Note: every value here is a machine-learned estimate of the named method's result; none was calculated or measured. Some random noise has been added.

Evaluating the binding energy (positive if they attract) (between neutral defects) for a substitutional Mo dopant paired with a substitutional Pd dopant in diamond-cubic Ge with surrogate hybrid DFT (HSE06) gives about 0.7 eV.
If surrogate hybrid DFT (HSE06) is used for Fe on Ge's site next to Pt on Ge's site in diamond-cubic Ge (Fd-3m), the resulting complex binding energy for neutral defects (positive = bound) is 0.69 eV.
As for Si containing an extra N atom between lattice sites attached to a cluster of two Sn substituted next to a vacancy, the incremental binding energy (separate cluster and interstitial minus the combined complex, all neutral) with surrogate hybrid DFT (HSE06) comes out at 3.4 eV.
The surrogate hybrid DFT (HSE06) prediction for the sequential binding energy (energy with which the preformed neutral cluster holds one further neutral interstitial) of silicon containing one B atom in an interstitial position attached to a dopant-vacancy complex of composition BV is 6.5 eV.
The surrogate hybrid DFT (HSE06) functional places the E<sub>bind</sub> for neutral pair from neutral constituents (positive = bound) for Ba on Ge's site next to Nb on Si's site in zinc-blende SiGe (F-43m, an ordered alloy) at 3.7 eV.
